# Approximate values from a learned model for materials that may not exist (not simulated directly)

compound & space group & system & method & result \\
\hline
NaZn2(HPO4)(PO4) & P-1 & - & ML-r2SCAN & shear modulus 21.8 GPa \\
Ga2GeS & I-42d & - & ML-r2SCANh & static dielectric constant ε0 14.2 \\
BaY2In3 & P4/mmm & - & ML-r2SCAN & predicted Eg 0.00 eV \\
RuAl(110)/Ca-ended CaSnO3(010) & - & - & ML-r2SCAN+rVV10 with HSE06 band edges & electron Schottky barrier 0.41 eV \\
ZrU2Sb3Rh3 & I4mm & - & ML-r2SCAN & ΔEf -0.83 eV atom⁻¹ \\
Ti14V2Si16PdPt7 & Fm-3 & - & ML-r2SCAN & ωp 1.58 eV \\
MgTa5P & P4/mmm & (001) slab & ML-r2SCAN & r²SCAN adsorption energy of H2O -0.78 eV \\
C6H20CuNiO16 & P-1 & - & ML-HSE06 & high-frequency dielectric constant 2.44 \\